Estimates, from a fitted model

Columns: ML-estimated formation enthalpy [eV/atom]; ML-estimated characteristic Debye temperature [kelvin]; ML-estimated volume per atom [Å³/atom]
Pt2Au3: 0.02 201 16.06
SeF4: -1.68 184 15.68
LiAuBr4: -0.71 125 27.6
PrFeS3: -1.51 301 19.94
Mn1.13Sb0.97In0.03: -0.21 240 21.0
bismuth selenide chloride: -0.67 149 27.4
CaSb: -1.03 248 31.5
Mn3Pb2Cl14: -1.18 172 24.9
Ge(BeSe2)2: -0.68 314 20.6
HBrO3: -0.25 247 12.95
LuH1.98Br0.02: -0.73 367 10.72
ScNO4: -1.66 440 11.47
Ir5Si2 [Ibam]: -0.47 302 13.63
CeGe2O6: -2.52 467 12.37
Ba9N2Pb3 [P-3m1]: -0.67 137 37.4
Mo0.35Pt2.65: -0.12 261 14.99